A fitted model's guesses for possibly hypothetical materials

With ML-r2SCAN+rVV10, we obtain for single-layer Bi2Se3/Nb(110) an unrelaxed work of adhesion of 5.31 J/m².
Calculations on Hg2CdMgTe4 [R3m] with ML-r2SCAN+rVV10 yield a shear modulus G of 12.8 GPa.
With ML-r2SCAN with HSE06 band edges, we obtain for HfMo2 on AlGaN2(0001) (remark: this method failed a lab check) a ΦBn of 1.23 eV.
Calculations on the (0001) surface of Th2Fe9Ga [P3m1] with ML-r2SCAN yield a surface energy per unit area of 1.72 J/m².